Machine-learning estimates, not calculations

C2/m In2Ge2O7(110) on Fm-3m TbN(100) by surrogate r2SCAN+rVV10 -> ideal work of separation (W_sep) 1.83 J m-2
antifluorite Na2O(110) with a monoclinic SrNb2O6(010) overlayer by surrogate r2SCAN+rVV10 -> ideal work of separation (W_sep) 1.39 J m-2
half-Heusler VFeSb(110) with a hexagonal Zr5Ge3(10-10) overlayer by surrogate r2SCAN+rVV10 (remark: this method failed a lab check: work of separation) -> ideal work of separation (W_sep) 3.51 J m-2
P63/mmc GaS(0001) on I41/a SrAu2O4(100) by surrogate r2SCAN+rVV10 -> ideal work of separation (W_sep) 0.38 J m-2
CrB-type NiB(111) with a delafossite PtCoO2(0001) overlayer by surrogate r2SCAN+rVV10 -> ideal work of separation (W_sep) 5.36 J m-2
cubic Lu2Ti2O7(110) with a tetragonal NbAs(001) overlayer by surrogate r2SCAN+rVV10 (remark: this method failed a lab check: work of separation) -> ideal work of separation (W_sep) 2.21 J m-2
ilmenite-type CaSnO3(01-12) with a cubic FeRh(110) overlayer by surrogate r2SCAN+rVV10 (remark: this method failed a lab check: work of separation) -> ideal work of separation (W_sep) 2.08 J m-2
rhombohedral Ba2BiSbO6(01-12) with a tetragonal Cu2ZnSiTe4(001) overlayer by surrogate r2SCAN+rVV10 -> ideal work of separation (W_sep) 0.85 J m-2
tetragonal CdSnP2(110) with a hexagonal Hf(0001) overlayer by surrogate r2SCAN+rVV10 (remark: this method failed a lab check: work of separation) -> ideal work of separation (W_sep) 2.87 J m-2
fergusonite GdNbO4(110) with a cubic TiN(100) overlayer by surrogate r2SCAN+rVV10 (remark: this method failed a lab check: work of separation) -> ideal work of separation (W_sep) 1.23 J m-2
orthorhombic RuGa2(010) with a tetragonal TaAs(001) overlayer by surrogate r2SCAN+rVV10 (remark: this method failed a lab check: work of separation) -> ideal work of separation (W_sep) 2.6 J m-2
α2-Ti3Al(0001) with a tetragonal TaO2(100) overlayer by surrogate r2SCAN+rVV10 -> ideal work of separation (W_sep) 3.33 J m-2